Estimates for ideal, clean interfaces

With ML-estimated r2SCAN+rVV10, we obtain for ZrGe2 (010) [Cmcm] on a TmOI (001) [P4/nmm] substrate (remark: this method failed a lab check: work of separation) a work of separation of 0.87 J/m². With ML-estimated r2SCAN+rVV10, we obtain for the Ir (111)–YB6 (111) interface (remark: this method has passed no lab check, and failed one on pairs that react) a work of separation of 3.53 J/m². Calculations on P4/mmm NbIr(101) on I4/mcm TiSb2(110) with ML-estimated r2SCAN+rVV10 yield a work of separation of 3.04 J/m². With ML-estimated r2SCAN+rVV10, we obtain for TiAl (101) [P4/mmm] on a NaTlO2 (10-14) [R-3m] substrate (remark: this method failed a lab check: work of separation) a work of separation of 3.86 J/m². Calculations on AuZn (100) [Pm-3m] on a Ho (0001) [P6_3/mmc] substrate with ML-estimated r2SCAN+rVV10 yield a work of separation of 3.34 J/m². With ML-estimated r2SCAN+rVV10, we obtain for Ta2C (0001) [P-3m1] on a ZnAs2 (100) [P2_1/c] substrate (remark: this method failed a lab check: work of separation) a work of separation of 2.17 J/m². Calculations on Cmcm SrSn(001) on Pnnm OsP2(001) with ML-estimated r2SCAN+rVV10 (remark: this method failed a lab check: work of separation) yield a work of separation of 1.84 J/m². With ML-estimated r2SCAN+rVV10, we obtain for Ni3P (100) [I-4] on an ErSb (100) [Fm-3m] substrate a work of separation of 2.37 J/m². Calculations on Bi2Ru2O7 (111) [Fd-3m] on a MgI2 (0001) [P-3m1] substrate with ML-estimated r2SCAN+rVV10 (remark: this method failed a lab check: work of separation) yield a work of separation of 0.36 J/m². With ML-estimated r2SCAN+rVV10, we obtain for La (100) [Fm-3m] on a BaO (100) [Fm-3m] substrate (remark: this method failed a lab check: work of separation) a work of separation of 1.29 J/m². With ML-estimated r2SCAN+rVV10, we obtain for Fe4N (110) [Pm-3m] on a BaPdS2 (110) [Cmcm] substrate (remark: this method failed a lab check: work of separation) a work of separation of 1.59 J/m². Calculations on V(110) on AlF3(10−10) (rhombohedral trifluoride structure) with ML-estimated r2SCAN+rVV10 (remark: this method failed a lab check: a work of adhesion's change between two substrates) yield a work of separation of 1.41 J/m². With ML-estimated r2SCAN+rVV10, we obtain for BaNb7O9 (001) [P4/mmm] on a ZnIn2Te4 (001) [I-4] substrate (remark: this method failed a lab check: work of separation) a work of separation of 1.07 J/m². Calculations on Pd (111) [Fm-3m] on a Li3P (10-10) [P6_3/mmc] substrate with ML-estimated r2SCAN+rVV10 (remark: this method failed a lab check: work of separation) yield a work of separation of 1.92 J/m². Calculations on Ti2AlC (0001) [P6_3/mmc] on a LaMg3 (111) [Fm-3m] substrate with ML-estimated r2SCAN+rVV10 yield a work of separation of 2.52 J/m². Calculations on Ti6O (0001) [P-31c] on a Nb5Ge3 (110) [I4/mcm] substrate with ML-estimated r2SCAN+rVV10 yield a work of separation of 4.43 J/m². With ML-estimated r2SCAN+rVV10, we obtain for ScGe (111) [Cmcm] on a Nd2O3 (0001) [P-3m1] substrate (remark: this method failed a lab check: work of separation) a work of separation of 1.34 J/m². With ML-estimated r2SCAN+rVV10, we obtain for F-43m CdS(100) on Pnma SrSnO3(010) a work of separation of 1.31 J/m². With ML-estimated r2SCAN+rVV10, we obtain for ZrN (100) [Fm-3m] on a Mo3Ge (110) [Pm-3n] substrate a work of separation of 3.23 J/m². Calculations on ZrB12 (110) [Fm-3m] on an Al (111) [Fm-3m] substrate with ML-estimated r2SCAN+rVV10 yield a work of separation of 2.57 J/m². Calculations on TbZn (110) [Pm-3m] on a ZrSi2 (001) [Cmcm] substrate with ML-estimated r2SCAN+rVV10 yield a work of separation of 2.6 J/m². Calculations on I-42m Cu2ZnGeS4(110) on Fm-3m GeTe(110) with ML-estimated r2SCAN+rVV10 yield a work of separation of 0.58 J/m². Calculations on Pnnm Zr2Se(010) on P-3m1 Li2CeN2(0001) with ML-estimated r2SCAN+rVV10 (remark: this method failed a lab check: work of separation) yield a work of separation of 1.63 J/m². With ML-estimated r2SCAN+rVV10, we obtain for LaRu2 (110) [Fd-3m] on a Nb3Te4 (10-10) [P6_3/m] substrate a work of separation of 2.39 J/m². Calculations on Ta (100) [Im-3m] on a CuS (0001) [P6_3/mmc] substrate with ML-estimated r2SCAN+rVV10 yield a work of separation of 4.66 J/m². With ML-estimated r2SCAN+rVV10, we obtain for Al (100) [Fm-3m] on a VIr3 (111) [Pm-3m] substrate a work of separation of 4.56 J/m². With ML-estimated r2SCAN+rVV10, we obtain for HgIn (10-14) [R-3m] on an AlN (0001)B [P6_3mc] substrate (remark: this method failed a lab check: work of separation) a work of separation of 1.36 J/m². Calculations on Pnnm PtGe2(110) on Pnma Ni2Si(001) with ML-estimated r2SCAN+rVV10 yield a work of separation of 2.61 J/m². With ML-estimated r2SCAN+rVV10, we obtain for La (0001) [P6_3/mmc] on a Ta2C (0001) [P-3m1] substrate a work of separation of 3.03 J/m². With ML-estimated r2SCAN+rVV10, we obtain for Ni3C (11-23) [R-3c] on a Ta2Si (101) [I4/mcm] substrate a work of separation of 4.77 J/m². Calculations on Cu (111) [Fm-3m] on a Ti (10-11) [P6_3/mmc] substrate with ML-estimated r2SCAN+rVV10 yield a work of separation of 3.97 J/m². With ML-estimated r2SCAN+rVV10, we obtain for Zr (0001) [P6_3/mmc] on a NdCuS2 (001) [P2_1/c] substrate (remark: this method failed a lab check: work of separation) a work of separation of 2.28 J/m².